Surrogate-model predictions

β-Ga2O3, Si_Ga-C_i complex
functional: ML-predicted HSE06
defect-pair binding energy for Si_Ga(+1) + C_i(0) → Si_Ga–C_i(+1): 0.16 eV

beta-Si3N4 [P63/m], Re on the Si sublattice next to O substituting for N
functional: ML-predicted HSE06
remark: shallow levels aren't counted
transition level above valence band (-1/-2): 4.4 eV

h-BN [P63/mmc], B on the N site paired with substitutional Li on the B sublattice
functional: estimated HSE06
binding energy of the neutral pair: 3.84 eV

α-Al2O3, nearest-neighbour configuration of the Te_O substitutional defect and substitutional Si on the Al site
functional: ML-estimated HSE06
binding energy (positive if they attract) (Fermi level at mid-gap): 0.49 eV

wurtzite GaN [P63mc], N_Ga substitution beside Li on the Ga site
functional: estimated HSE06
remark: shallow levels aren't counted
+2/+1 ionization level above the VBM: 0.14 eV

ZnTe [F-43m], Pt(i) carrying total charge 0, zinc-blende
functional: ML-HSE06
migration enthalpy: 0.65 eV

ferroelectric orthorhombic HfO2, Lu_Hf-Ta_Hf pair
functional: ML-HSE06
binding energy (positive if they attract) (Lu_Hf(-1) + Ta_Hf(-1) → Lu_Hf–Ta_Hf(-2)): -0.09 eV

zinc-blende SiGe [F-43m], B on Si's site next to vanadium (V, which isn't a vacancy) on Ge's site, an ordered alloy
functional: ML-estimated DFT-HSE06
pair binding energy for neutral pair from neutral constituents (> 0 is attractive): 1.43 eV

rutile SnO2, one S atom in place of a host O atom in the first coordination shell of substitutional Ge on the Sn site
functional: ML-estimated HSE06
remark: shallow levels aren't counted
location of ε(+4/+2) above the valence band edge: 1.02 eV

GaSb, +1 state of P on the Ga site paired with a Ga vacancy, zinc-blende
functional: ML-estimated HSE06
long-range migration barrier: 2.09 eV

BAs, 0 state of Hf atom at an interstitial site, zinc-blende
functional: ML-estimated HSE06
energy barrier for diffusion (excluding formation): 2.68 eV

zinc-blende GaAs [F-43m], F_i-Ni_i complex
functional: estimated HSE06
binding energy with pair and constituents neutral: 0.72 eV

litharge-type SnO, Ba_Sn substitutional defect next to the Mn_Sn substitutional defect
functional: ML-predicted HSE06
remark: shallow levels aren't counted
transition level for +1/0 relative to the VBM: 0.23 eV

Si2N2O [Cmc21], substitutional N on the O site as a nearest neighbour of a single Te atom replacing O
functional: ML-HSE06
remark: shallow levels aren't counted
+2/+1 thermodynamic level below the CBM: 5.93 eV

diamond, complex of Ag in place of one C atom and interstitial Li
functional: ML-predicted HSE06
charge-conserving binding energy for Ag_C(0) + Li_i(+1) → Ag_C–Li_i(+1): 2.42 eV

germanium, Sb on Ge's site next to interstitial Co
functional: ML-estimated HSE06
remark: shallow levels aren't counted
+2/0 thermodynamic level (from VBM): 0.65 eV

wurtzite AlN [P63mc], nearest-neighbour pair of a single Zr atom replacing Al and O at a site normally held by N
functional: ML-estimated HSE06
remark: shallow levels aren't counted
transition level above valence band (-1/-2): 5.32 eV

rutile (TiO2), La on Ti's site next to Mg on Ti's site
functional: ML-HSE06
binding energy (positive if they attract) (La_Ti(0) + Mg_Ti(0) → La_Ti–Mg_Ti(0)): 0.64 eV

bixbyite In2O3, Ag on In's site next to a vacancy of In
functional: estimated HSE06
binding energy (positive if they attract) (Ag_In(0) + v_In(+2) → Ag_In–v_In(+2)): 1.31 eV

monoclinic ZrO2 [P21/c], Mo_Zr substitution next to a Te_O substitution
functional: ML-predicted HSE06
binding energy (positive if they attract) (Mo_Zr(+2) + Te_O(+2) → Mo_Zr–Te_O(+4)): -0.35 eV

fluorite CaF2, Sb on Ca's site next to a vacancy of F
functional: ML-predicted HSE06
remark: shallow levels aren't counted
ε(0/-1) above the valence band maximum: 7.47 eV

Y3Al5O12 [Ia-3d], interstitial Cr diffusion, garnet, charge +2
functional: surrogate r2SCAN
migration barrier: 0.83 eV

Hf0.5Zr0.5O2 in hafnia's polar orthorhombic form, with Hf and Zr in alternate (001) planes, Hf_i interstitial beside Ta on the Hf site
functional: surrogate HSE06
complex binding energy with E_F at the host's own trapped hole's level: -0.14 eV

InGaZnO4 [P2/m], nearest-neighbour configuration of substitutional Al on the Ga site and S substituting for O, an ordered alloy
functional: ML-HSE06
remark: shallow levels aren't counted
ε(+2/0) above the valence band maximum: 1.16 eV